| formula | functional | remark | interfacial cleavage energy [J m⁻²] |
|---|---|---|---|
| In(101) on top of Al-terminated AlB2(0001) (aluminium diboride type) | ML-r2SCAN+rVV10 | this method failed a lab check | 1.2 |
| Ag(111) on top of KBr(001) (rock salt type) | ML-r2SCAN+rVV10 | this method failed a lab check | 0.4 |
| Bi(0001) on top of SrMoO4(112) (scheelite type) | ML-r2SCAN+rVV10 | this method failed a lab check | 0.3 |
| Nb(110) on top of Nb-terminated Nb2AlC(0001) (211 MAX type) | ML-r2SCAN+rVV10 | this method failed a lab check | 5.0 |